Machine-learning estimates, not calculations

1. tetragonal ZrH2(101) grown on body-centered tetragonal In(001): ML-predicted r²SCAN+rVV10 work per unit area to separate the interface into two free surfaces 1.65 J/m^2
2. hexagonal PtSn(10-11) grown on antiperovskite Ti3InN(100): ML-predicted r²SCAN+rVV10 work per unit area to separate the interface into two free surfaces 3.21 J/m^2
3. monoclinic BiScO3(010) grown on tetragonal SnO2(100): ML-predicted r²SCAN+rVV10 work per unit area to separate the interface into two free surfaces 1.94 J/m^2
4. A15 Cr3Si(110) grown on orthorhombic Rb2S5(001): ML-predicted r²SCAN+rVV10 (remark: this method failed a lab check: work of separation) work per unit area to separate the interface into two free surfaces 3.58 J/m^2